Compound  Symmetry  Theory  Remark  Result
Pd(111) deposited on HfO2(100) (polar orthorhombic hafnia structure)  -  ML-r2SCAN+rVV10  -  separation between the metal and substrate slabs 1.80 angstrom
V2Zn4Pd4Pt5  Pmmm  ML-DFT-r2SCAN  -  smallest intraband plasma frequency 2.09 eV
monoclinic Cu2 P3 Sc2  C2/m  ML-DFT-r2SCAN  -  modulus of the electron spin polarization P(E_F) 2.1 %
monoclinic Pt6 Rh1 Ta2  C2/m  ML-DFT-r2SCAN  -  real part of the relative permittivity at 633 nm 3.8
cubic Rh1 Sb1 V6  Pm-3  ML-DFT-r2SCAN  -  lowest bulk plasmon energy 19.3 eV
PbHg3CdCu4Ti3O16  P1  ML-DFT-r2SCAN  -  volumetric mass density 7.56 g/cm^3
amorphous 48TeO2·43TiO2·9SrO  -  ML-r2SCAN with HSE06's shift  a learned potential made the glass; this method failed a lab check  refractive index at a wavelength of 633 nm 2.205
Pd2Mn2OSe2F2  I4/mmm  ML-DFT-r2SCAN  -  total magnon bandwidth W_mag 60 meV
orthorhombic Ag1 Au2 P1 Sn3 Y2  Amm2  ML-DFT-r2SCAN  -  lowest unscreened intraband plasma energy over electric-field directions 2.56 eV
monoclinic Al2 Bi2 Mn3  C2/m  ML-DFT-r2SCAN  -  elastic constant C66 34.8 GPa
orthorhombic Al11 Ge1 Hf4  Pmmm  ML-DFT-r2SCAN  -  interband ε_2 at 0.5 eV 46
cubic In1 N2 Sm1  Fm-3m  ML-DFT-r2SCAN  -  Debye temperature θ_D 436 K
orthorhombic Fe2 Rh1 Sr2  Immm  ML-DFT-r2SCAN  -  width of the hyperbolic region 0.001 eV
trigonal Mo1 O2 Sc1  P-3  ML-DFT-r2SCAN  -  FM stabilisation energy against the most favourable competing order -122 meV per magnetic atom
Ca3SnBi4  Pmn21  ML-r2SCAN+rVV10  -  volumetric mass density 6.96 g/cm^3
CaY2ZnSb2O8  Cmcm  ML-r2SCAN+rVV10  -  hole effective mass along the c axis 1.93 m_0